Compound & Symmetry & Case & Functional & Remark & Result \\
\hline
Fe4Y4B2O13 & P1 & - & ML-r²SCAN+U and HSE06 & - & ion-clamped dielectric constant 3.85 \\
TaTi7 & P-6m2 & - & ML-r²SCAN+rVV10 & without LO-TO splitting & highest optical phonon frequency at Γ 263 cm⁻¹ \\
amorphous S45Ge29Si26 & - & - & ML-r²SCAN+rVV10 & a learned potential made the glass & formation energy E_f -0.30 eV/atom \\
AgZnBeAlTe4 & I-4 & (103) surface & ML-r²SCAN+rVV10 & - & specific surface energy 0.55 J/m^2 \\